BaAcTaO5 (space group C2/c), Ta on Ac's site, in the growth that favours it most by ML-r2SCAN with HSE06 band edges (remark: further charges may be stable) -> formation energy with the Fermi level at midgap -1.07 eV
crystalline W₃AgRh₄–a-Al₂O₃ interface by ML-r2SCAN (remark: a learned potential made the glass; this method failed a lab check) -> effective metal work function 4.59 eV
a-Si₀.₆₅Y₀.₂₆Mg₀.₀₉O₁.₇₈ by ML-r2SCAN (remark: a learned potential made the glass) -> predicted band gap including tail states 4.68 eV
a-Al₀.₆₈Y₀.₁₇Ti₀.₁₅O₁.₅₇₅ by ML-r2SCAN with HSE06's shift (remark: a learned potential made the glass; this method failed a lab check) -> predicted optical band gap Eg from the Tauc plot 4.48 eV
lead(111) bonded to nickel disilicide (110) by ML-r2SCAN+rVV10 (remark: this method failed a lab check) -> work of separation 1.15 J/m²
Eu₁₆CuGe₂₄Au₇ (space group P6₃/mmc) by ML-r2SCAN -> incompressibility 63 GPa
ZrTa₃IrB₃O₁₆ (space group P4̄m2) by ML-r2SCAN -> incompressibility 272 GPa
VNi₄Ge (space group C2/m) by ML-r2SCAN -> electrical resistivity at 300 K 38.3 micro-ohm cm
Dy₂MgSiO₆ (space group P2₁/c), (112) surface, from the bulk band edges by ML-r2SCAN (remark: 4f levels left out) -> ionisation energy 7.15 eV
NaV₃O₈ (sodium trivanadate) (space group C2) by ML-r2SCAN -> static dielectric constant ε0 13.0
Lu₂SnBiIrRh₄ (space group Pmn2₁), (010) surface by ML-r2SCAN -> work function φ 4.01 eV
P63/mmc PtSb(10-11) on P63/mmc LaSeF(10-10) by ML-r2SCAN+rVV10 (remark: this method failed a lab check) -> work of separation 0.68 J/m²